Estimates for ideal, clean interfaces

orthorhombic Pd3S (001) grown on cubic ScRh3 (100)
functional: surrogate r2SCAN+rVV10
interface separation energy: 3.37 J m-2

monoclinic Ni3Sn4 (20-1) grown on cubic FeRh (100)
functional: surrogate r2SCAN+rVV10
interface separation energy: 3.52 J m-2

Cmcm HfTe5(010) on Im-3m Mo(111)
functional: surrogate r2SCAN+rVV10
interface separation energy: 2.07 J m-2

tetragonal CrO2 (100) grown on cubic BaS (100)
functional: surrogate r2SCAN+rVV10
remark: this method failed a lab check: work of separation
interface separation energy: 1.13 J m-2

Fd-3m NdMg2(111) on Pm-3m NiAl(111)
functional: surrogate r2SCAN+rVV10
interface separation energy: 3.1 J m-2

cubic LaMg2 (100) grown on rhombohedral NaLuS2 (10-14)
functional: surrogate r2SCAN+rVV10
remark: this method failed a lab check: work of separation
interface separation energy: 0.74 J m-2

hexagonal PdTe (10-10) grown on orthorhombic InGaN2 (010) [wurtzite (10-10)]
functional: surrogate r2SCAN+rVV10
remark: this method failed a lab check: work of separation
interface separation energy: 1.27 J m-2

Fd-3m LaRh2(100) on R-3m MoB2(10-14)
functional: surrogate r2SCAN+rVV10
interface separation energy: 3.2 J m-2